Predictions of a model fitted to DFT for real and hypothetical materials (not calculations).

According to ML-r2SCAN+rVV10 with HSE06 band edges, silicon replacing zinc in MgTe₂Zn (space group P4̄m2, tetragonal) (Δμ at the growth limit of lowest defect ΔHf) (remark: further charges may be stable) has a formation energy with Fermi level in mid gap of 1.54 eV.
According to an ML model of the study of a defect (r2SCAN+rVV10, against HSE06's band edges), As on S's site in HgZn3S4 (space group P-1) (remark: further charges may be stable) has a defect's formation energy in mid-gap, under the growth that favours it of 1.43 eV.
According to ML-r2SCAN with HSE06 band edges, a lithium interstitial in LiO₂Y (space group P6₃/mmc, hexagonal) (Δμ at the growth limit of lowest defect ΔHf) (remark: further charges may be stable) has a formation energy with Fermi level in mid gap of -0.71 eV.
According to an ML model of the study of a defect (r2SCAN, against HSE06's band edges), hydrogen in an interstitial position in wurtz-stannite Ag₂CdS₄Si (remark: further charges may be stable) has a defect's formation energy in mid-gap, under the growth that favours it of 1.53 eV.